| Crystal | Space group | Case | Method | Remark | Result |
|---|---|---|---|---|---|
| YPd3/InGaP2(001) interface | - | - | ML-DFT (r2SCAN) | - | interfacial energy per unit area (γ_int) 0.01 J/m^2 |
| Zn | Im-3m | dilute Rh solute | ML-DFT (r2SCAN) | - | solution energy E_sol (elemental solute reference) -1.15 eV |
| Nb3Pd(2 1 0) surface | Pm-3n, cubic | - | ML-DFT (r2SCAN) | - | work function φ 4.10 eV |
| 2L-PdO2 | - | - | ML-r2SCAN+rVV10 | this method failed a lab check | ideal work of separation 0.384 J/m^2 |
| amorphous Hf-Mg-O-N (cation ratio Hf:Mg = 94:6, N/(N+O) = 0.41) | - | - | ML-DFT (r2SCAN) | a learned potential made the glass | static k value 23.7 |
| RbHoO2(0001)/BiNbO4(010) heterostructure | - | - | ML-r2SCAN+rVV10 with HSE06 band edges | 4f levels left out | valence band offset Ev(RbHoO2) − Ev(BiNbO4) 1.36 eV |
| Ti4RhIr2 | R-3m, rhombohedral | - | ML-DFT (r2SCAN) | - | intrinsic resistivity at 300 K 27.2 μΩ-cm |
| CaY2Te3O | Imm2, orthorhombic | - | ML-DFT (r2SCAN) | - | electronic dielectric permittivity εel (r2SCAN meta-GGA) 7.01 |
| Ru(0001) coating on rutile-structured MgF2(101) | - | - | ML-r2SCAN+rVV10 with HSE06 band edges | - | n-type Schottky barrier height 3.40 eV |
| η-Zr4Ru2N | - | - | ML-DFT (r2SCAN) | - | incompressibility 188 GPa |
| chalcopyrite BeSnP2 | - | substitutional Ba on the Sn site | ML-r2SCAN with HSE06 band edges | further charges may be stable | (0/-1) thermodynamic transition level above the valence band edge 0.36 eV |
| Li(110) coating on ilmenite-structured ZnTiO3(10−14) | - | - | ML-r2SCAN+rVV10 with HSE06 band edges | - | n-type Schottky barrier height 0.67 eV |
| FrDyVWN5 | Pna21, orthorhombic | - | ML-hybrid DFT (HSE06) | 4f levels left out | estimated bandgap 2.67 eV |
| RbCdI3(1 0 0) surface | Pnma, orthorhombic | from the bulk band edges | ML-r2SCAN+rVV10 | - | ionization energy 6.35 eV |
| Au5Si | P1, triclinic | - | ML-DFT (r2SCAN) | - | incompressibility 118 GPa |
| In0.0625Al0.9375As0.8125P0.1875/Al0.8125In0.1875As on a (001) InAs substrate | - | - | ML-HSE06 + spin-orbit coupling | this method failed a lab check | valence band offset Ev(In0.0625Al0.9375As0.8125P0.1875) − Ev(In0.1875Al0.8125As) -0.02 eV |
| NaTa0.5Nb0.5O3/Sr0.5Pb0.5Zr0.25Hf0.75O3 on PbHfO3(001) | - | - | an ML model of a dielectric-dependent hybrid + spin-orbit coupling | this method failed a lab check | valence band offset Ev(NaTa0.5Nb0.5O3) − Ev(Sr0.5Pb0.5Zr0.25Hf0.75O3) -0.55 eV |
| La8Co3CuAu8 | Immm, orthorhombic | - | ML-DFT (r2SCAN) | - | Drude plasma frequency 2.38 eV |
| PbTiO3/Pb0.5Ba0.5TiO3 on a (001) NaSbO3 substrate | - | - | an ML model of a dielectric-dependent hybrid + spin-orbit coupling | this method failed a lab check | conduction band offset Ec(Ba0.5Pb0.5TiO3) − Ec(PbTiO3) -0.09 eV |
| B6Ag6ClN | P21/c, monoclinic | - | ML-hybrid DFT (HSE06) | - | estimated bandgap 0.00 eV |
| Ca5Mg4Al10V | P63/m, hexagonal | - | ML-DFT (r2SCAN) | - | modulus of rigidity 34.9 GPa |
| Zr2TiGa6 | C222, orthorhombic | - | ML-DFT (r2SCAN) | - | estimated bandgap 0.00 eV |
| V9O21(SbO4) | I-4, tetragonal | - | ML-hybrid DFT (HSE06) | - | estimated bandgap 2.67 eV |
| P4/nmm BiOBr(001) on Pnma Pd3B(001) | - | - | ML-r2SCAN+rVV10 | this method failed a lab check | work of separation W_sep 0.68 J/m^2 |